formula & symmetry & case & functional & remark & result \\
\hline
cubic AgNi$_4$Nd(100) surface & F$\bar{4}$3m, cubic & - & ML-r2SCAN+rVV10 & - & surface energy 2.0 J/m2 \\
triclinic Cu$_5$In$_{13}$Zn$_2$Ca & P1, triclinic & - & ML-DFT (r2SCAN) & - & plasma frequency 5.0 eV \\
amorphous (SiO$_2$)$_{0.497}$(La$_2$O$_3$)$_{0.13}$(TiO$_2$)$_{0.249}$(SrO)$_{0.124}$ & - & - & ML-r2SCAN with HSE06's shift & a learned potential made the glass; this method failed a lab check & estimated Tauc gap 4.6 eV \\
orthorhombic K$_2$PO$_2$N(110) surface & Cmcm, orthorhombic & from the bulk band edges & ML-DFT (r2SCAN) & - & ionization potential 3.3 eV \\
Tl$_{2}$ZnSnTe$_{4}$(110) & I-42m & - & ML-DFT (r2SCAN) & - & surface energy 0.2 J/m2 \\
Na3Rh(NO2)6 & R-3m & (0001) surface, from the bulk band edges & ML-hybrid DFT (HSE06) & - & ionization potential 6.4 eV \\
Ga2HfO5 & Pbam & - & ML-DFT (r2SCAN) & - & electron effective mass 0.4 m_e \\
Ag2WO4 & P-42m & - & ML-hybrid DFT (HSE06) & - & estimated band gap 3.0 eV \\